Estimates, from a fitted model

# ML-estimated work function [electron-volts]; ML-estimated Debye temperature θ_D [K]; ML-estimated heat of formation [eV/atom]; ML-estimated hardness [GPa]; ML-estimated bulk modulus B [GPa]
Nb0.3V0.7C0.93 4.3, 880, -0.62, 30.7, 290
MnPtO2 4.9, 360, -1.4, 7.5, 187
CsDy<sub>0.94</sub>Er<sub>0.06</sub>ZnS<sub>3</sub> 3.7, 220, -1.8, 2.34, 32.1
Sc<sub>4.75</sub>Al<sub>0.25</sub>Re<sub>24</sub> 4.3, 290, -0.14, 9.5, 299
InAlAs2 4.6, 300, -0.44, 4.71, 68
Yb<sub>0.06</sub>La<sub>0.94</sub>K<sub>3</sub> 2.2, 99, 0.08, 0.234, 5.3
Pm-3m CdB6 4.4, 760, -0.01, 22.2, 167
I41/amd SrAg2O2 4.2, 230, -1.3, 2.45, 75
Ag<sub>2</sub>Os<sub>2</sub>S<sub>5</sub> 4.9, 210, -0.32, 2.78, 93
Fe<sub>4.38</sub>Ni<sub>4.62</sub>S<sub>8</sub> 5.1, 360, -0.53, 2.56, 89
FeB6 5.2, 1100, -0.19, 24.0, 238
La<sub>0.65</sub>Ca<sub>0.35</sub>B<sub>6</sub> 2.7, 830, -0.47, 29.4, 173
P<sub>2</sub>Te<sub>3</sub> (R-3m, no. 166) 4.9, 190, 0.03, 1.69, 33.7
TlBi0.52Sb0.48Te2 4.8, 160, -0.24, 0.53, 34.7
BaPb<sub>2</sub> 3.4, 140, -0.55, 1.08, 30.5
BaSi<sub>3</sub> (P6<sub>3</sub>/mmc, no. 194) 3.4, 330, -0.35, 3.67, 44.5
GdN<sub>6</sub> 4.6, 300, -0.05, 2.63, 49.3
K<sub>5</sub>Li<sub>2</sub>Al<sub>3</sub>Te<sub>8</sub> 4.0, 160, -1.0, 1.24, 18.2
La0.4Nd0.6As6 4.2, 260, -0.50, 3.60, 57
I4/mmm CsP2Fe2 1.5, 320, -0.57, 4.77, 48.5
Yb<sub>4.95</sub>Lu<sub>0.05</sub>Si<sub>4</sub> 3.1, 260, -0.72, 4.39, 70
HgNbSe<sub>3</sub> 5.2, 180, -0.63, 1.85, 42.3
La<sub>0.5</sub>Sr<sub>0.5</sub>B<sub>6</sub> 2.6, 850, -0.47, 30.1, 171
NdNiAl5O10 5.0, 700, -3.3, 13.3, 199
SrB<sub>5.5</sub>Fe<sub>0.5</sub> 3.3, 810, -0.41, 26.0, 168
SrLiAsS<sub>3</sub> (Pbam, no. 55) 4.7, 280, -1.3, 1.64, 35.3
GeTe<sub>0.01</sub>S<sub>0.99</sub> (Pnma, no. 62) 5.3, 270, -0.36, 1.39, 37.8
HoTe2 4.9, 210, -1.3, 1.82, 63
Ba0.85Sr0.15 2.5, 110, -0.03, 0.394, 9.4
Ge3Pd 4.5, 300, -0.22, 4.67, 108
Sc<sub>4</sub>Co<sub>3</sub>BO<sub>12</sub> 5.1, 580, -2.8, 10.8, 188
Nb<sub>3.41</sub>Ge<sub>0.59</sub> 4.2, 330, -0.20, 7.9, 180